- calcium beryllium copper oxide (CaBeCuO$_3$) (Pcca), at T = 300 K: ML-r2SCAN k$_L$ (no isotope scattering) 7 W m⁻¹ K⁻¹
- β-Ga2O3/β-AlGaO3 on β-Al0.75In0.5Ga0.75O3(−201): an ML model of a dielectric-dependent hybrid+SOC (remark: this method failed a lab check) barrier height for electrons going from β-Ga$_2$O$_3$ to β-AlGaO$_3$ 0.8 eV
- Ag$_2$ZnSnS$_4$(110) on Bi$_2$GeTe$_4$(0001): ML-r2SCAN+rVV10 (remark: this method failed a lab check) interfacial work of separation 0.3 J m-2
- CuGeO$_3$·H$_2$O (R$\bar{3}$): ML-r2SCAN hole effective mass m$_p$* 13 mₑ
- 75.4Al$_2$O$_3$–24.6SiO$_2$ glass (mol%): ML-r2SCAN+rVV10 (remark: a learned potential made the glass) elastic modulus (E) 147 GPa
- C$_8$H$_4$N$_2$S$_2$ (P2$_1$/c): ML-HSE06 electronic part of the relative permittivity (ε$_{el}$) 3.5
- intermetallic FeNi$_5$Cu$_2$(201) surface (Pbam): ML-r2SCAN E$_{vac}$ − E$_F$ 4.9 eV
- AsTeCl (P3m1), antimony substituting for chlorine: an ML model of the study of a defect (r2SCAN+rVV10, against HSE06's band edges) (remark: further charges may be stable) E$_f$(defect) at E$_F$ = (E$_V$ + E$_C$)/2 for the most favorable chemical potentials 1.4 eV
- AgSn2F9 (P-3c1): ML-r2SCAN r2SCAN electronic dielectric constant 2.3
- Sb (R$\bar{3}$m), isolated Sn solute atom: ML-r2SCAN+rVV10 heat of solution with respect to the pure elemental solute 0.1 eV
- Ge(TeO$_3$)$_2$ (P2$_1$/c), aluminum substituting for germanium, at the defect's most favorable μ limit: ML-r2SCAN with HSE06 band edges (remark: further charges may be stable) formation energy (E$_F$ = E$_g$/2) 0.1 eV
- intermetallic Ti$_5$Re$_4$Zn (R$\bar{3}$m): ML-PBEsol intrinsic resistivity at 300 K 23 μΩ cm
- Pt$_3$Sn(111) on Al$_2$O$_3$(11$\bar{2}$0) (corundum type): ML-r2SCAN+rVV10 with HSE06 band edges barrier height Φ$_{Bn}$ 3.7 eV
- intermetallic Y$_3$AcPt$_4$Sn$_4$ (P$\bar{4}$3m): ML-r2SCAN modulus of rigidity 38 GPa
- amorphous Cu81Si19 oxide: ML-r2SCAN with HSE06's shift (remark: a learned potential made the glass; this method failed a lab check) estimated Tauc gap 3.5 eV
- Fe(110)/BiOCl(001) stack: ML-r2SCAN+rVV10 with HSE06 band edges (remark: this method failed a lab check) barrier height Φ$_{Bn}$ -0.3 eV